Values estimated by a neural network for possibly hypothetical materials (not first-principles results)

With ML-DFT (r2SCAN), we obtain for Ba2O12PSbV2 (#15) a cohesive energy of 5.66 eV/atom.
Calculations on As2Au5Mg4Zn (#166) with ML-DFT (r2SCAN) yield a resistivity times mean free path of 19.8 ×10⁻¹⁶ Ω m².